# Values estimated by a neural network for real and hypothetical materials (not calculations)

Formula	Symmetry	Theory	Remark	Result
PdSn3 on top of AlN(10-10)	-	ML-r2SCAN with HSE06 band edges	this method failed a lab check	Schottky barrier Φn 2.71 eV
CsCd(NO2)3	R3	ML-r²SCAN	-	effective mass (holes) 2.66 mₑ